Machine-learning estimates, not calculations

crystal & space group & system & functional & remark & result \\
\hline
cubic Sc2O3 & Ia-3 & substitutional C on the O site directly beside interstitial C & estimated HSE06 & - & pair binding energy at total charge +6 0.61 eV \\
hexagonal La2O3 & - & C occupying one O site adjacent to the Cu_La substitutional defect & estimated HSE06 & shallow levels aren't counted & (+6/+4) level measured from the valence band maximum 0.81 eV \\
zinc-blende AlAs & F-43m & Mo on Al's site next to Sn on Al's site & surrogate HSE06 & - & binding energy of the 0 complex 0.39 eV \\
zircon, ZrSiO4 & - & Ba on the Si sublattice and a single F interstitial side by side & ML-HSE06 & - & binding energy (positive if they attract) (Ba_Si(-1) + F_i(-1) → Ba_Si–F_i(-2)) 0.87 eV \\
zinc-blende ZnTe & - & interstitial Li immediately neighbouring the As_Zn substitutional defect & ML-estimated HSE06 & - & charge-neutral pair binding energy 1.79 eV \\
ZrO2 & - & Se(i)(-2), tetragonal & ML-r2SCAN & - & migration barrier 1.43 eV \\
wurtzite ZnO & - & first-neighbour pair formed by Ge substituting for Zn and Sn at a site normally held by Zn & surrogate HSE06 & - & binding energy for Ge_Zn(0) + Sn_Zn(+1) + e⁻ → Ge_Zn–Sn_Zn(0) 0.27 eV \\
silicon & - & Ta_Si-N_i pair & ML-HSE06 & - & binding energy of the complex formed via Ta_Si(+1) + N_i(+1) → Ta_Si–N_i(+2) 0.38 eV \\